ML estimates (not first-principles results)

With ML-r²SCAN+U and HSE06, we obtain for Ba2 Co1 O6 W1 [#14] a total (electronic + ionic) dielectric constant of 22.5. With ML-r²SCAN and r²SCAN+rVV10, we obtain for Ag2 S4 Sr3 [#166] a total (electronic + ionic) dielectric constant of 12.4. Calculations on Ga1 In1 La2 O6 [#14] with ML-r²SCAN yield a total (electronic + ionic) dielectric constant of 23.7. With ML-r²SCAN, we obtain for O14 Si1 Sr6 Zn6 [#140] a total (electronic + ionic) dielectric constant of 16.5. Calculations on Be1 O3 Te1 [#62] with ML-r²SCAN+U, with HSE06's ε∞ yield a total (electronic + ionic) dielectric constant of 13.3. Calculations on In1 Li1 Mn2 Se4 [#100] with ML-r²SCAN+rVV10 and HSE06 yield a total (electronic + ionic) dielectric constant of 8.1. Calculations on Mg1 Sn1 Te2 [#186] with ML-r²SCAN+rVV10 and HSE06 yield a total (electronic + ionic) dielectric constant of 32.3. With ML-r²SCAN and HSE06, we obtain for Cs3BSe3 [R-3c] a total (electronic + ionic) dielectric constant of 6.8. Calculations on Mg1 Ni1 O1 S1 [#2] with ML-r²SCAN and HSE06 yield a total (electronic + ionic) dielectric constant of 11.6. With ML-r²SCAN, we obtain for Li2 O3 Zr1 [#12] a total (electronic + ionic) dielectric constant of 30.7. With ML-r²SCAN, we obtain for Al4 As1 P3 [#8] a total (electronic + ionic) dielectric constant of 9.8. Calculations on Ba1 O4 Y2 [#62] with ML-HSE yield a total (electronic + ionic) dielectric constant of 18.3.